Estimates for ideal, clean interfaces

Fd-3m HfW2(110) on Im-3m Fe(110) was studied in ML-predicted r2SCAN+rVV10, where its ideal work of separation equals 4.48 J/m².

Within ML-predicted r2SCAN+rVV10, I4/mmm TiAl3(001) on F-43m BeTe(110) (remark: this method failed a lab check: work of separation) is found to have an ideal work of separation of 1.41 J/m².

Within ML-predicted r2SCAN+rVV10, a TbZn(110) [Pm-3m]/SiO2(10-11) [P3_221] stack (remark: this method failed a lab check: work of separation) is found to have an ideal work of separation of 2.82 J/m².

an AuSn4(010) [Ccce]/V3B2(100) [P4/mbm] stack was studied in ML-predicted r2SCAN+rVV10, where its ideal work of separation equals 2.96 J/m².

Within ML-predicted r2SCAN+rVV10, a ZrGe2(010) [Cmcm]/LaAlO3(0001) [R-3c] stack (remark: this method failed a lab check: work of separation) is found to have an ideal work of separation of 1.07 J/m².

Within ML-predicted r2SCAN+rVV10, Sr(111) on Ni2Si(100) (Co2Si structure) (remark: this method has passed no lab check, and failed one on pairs that react) is found to have an ideal work of separation of 2.5 J/m².

Within ML-predicted r2SCAN+rVV10, an AlInP2(100) [P-4m2] [zincblende (110)]/CuInO2(11-20) [R-3m] stack is found to have an ideal work of separation of 1.38 J/m².

a RbSmSe2(0001) [R-3m]/RbNdSe2(0001) [R-3m] stack was studied in ML-predicted r2SCAN+rVV10, where its ideal work of separation equals 1.09 J/m².

Within ML-predicted r2SCAN+rVV10, a TaB2(10-11) [P6/mmm]/TiRe(110) [Pm-3m] stack is found to have an ideal work of separation of 5.06 J/m².

P63/mmc K3Sb(10-10) on Pnma Sb2S3(100) was studied in ML-predicted r2SCAN+rVV10, where its ideal work of separation equals 0.5 J/m².

Within ML-predicted r2SCAN+rVV10, Rh(001)/Ta2C(01−11) (anti-CdI2 type) (remark: this method has passed no lab check, and failed one on pairs that react) is found to have an ideal work of separation of 5.08 J/m².

a MoO2(100) [P2_1/c]/K3P(0001) [P6_3/mmc] stack was studied in ML-predicted r2SCAN+rVV10 (remark: this method failed a lab check: work of separation), where its ideal work of separation equals 0.64 J/m².

an Er2O2Se(0001) [P-3m1]/InBO3(10-14) [R-3c] stack was studied in ML-predicted r2SCAN+rVV10, where its ideal work of separation equals 1.32 J/m².

P63/mmc Zr(0001) on Fd-3m HfMo2(110) was studied in ML-predicted r2SCAN+rVV10, where its ideal work of separation equals 4.24 J/m².

a PtGe2(101) [Pnnm]/CuRhO2(10-14) [R-3m] stack was studied in ML-predicted r2SCAN+rVV10 (remark: this method failed a lab check: work of separation), where its ideal work of separation equals 1.93 J/m².

Within ML-predicted r2SCAN+rVV10, an Y2C(10-14) [R-3m]/NbAu2(10-11) [P6/mmm] stack is found to have an ideal work of separation of 2.79 J/m².

Within ML-predicted r2SCAN+rVV10, a Sc5Ge3(10-10) [P6_3/mcm]/ScRh3(100) [Pm-3m] stack is found to have an ideal work of separation of 4.66 J/m².

a Ru(10-10) [P6_3/mmc]/Mo(110) [Im-3m] stack was studied in ML-predicted r2SCAN+rVV10, where its ideal work of separation equals 5.78 J/m².

Within ML-predicted r2SCAN+rVV10, a ZrB2(11-20) [P6/mmm]/TiO2(101) [I4_1/amd] stack (remark: this method failed a lab check: work of separation) is found to have an ideal work of separation of 2.05 J/m².

a Pt2B(0001) [P6_3/mmc]/Nb3Te(111) [Pm-3n] stack was studied in ML-predicted r2SCAN+rVV10, where its ideal work of separation equals 3.95 J/m².

a Mo2C(111) [Pbcn]/W(100) [Im-3m] stack was studied in ML-predicted r2SCAN+rVV10, where its ideal work of separation equals 5.9 J/m².

a CsS(101) [Immm]/ZrOS(110) [P2_13] stack was studied in ML-predicted r2SCAN+rVV10, where its ideal work of separation equals 0.4 J/m².

Fd-3m LaNi2(110) on Pm-3m NdZn(110) was studied in ML-predicted r2SCAN+rVV10, where its ideal work of separation equals 2.54 J/m².

P63/mmc NiAs(10-10) on P4/nmm InBi(001) was studied in ML-predicted r2SCAN+rVV10, where its ideal work of separation equals 0.75 J/m².